| Formula | Theory | Remark | Hole barrier from the first layer into the second [eV] |
|---|---|---|---|
| PbTiO₃/PbHfO₃ heterojunction, (001) orientation, at the in-plane lattice constant of LaAl₀.₂₅Sc₀.₇₅O₃ | an ML model of a dielectric-dependent hybrid + spin-orbit coupling | this method failed a lab check | 0.25 |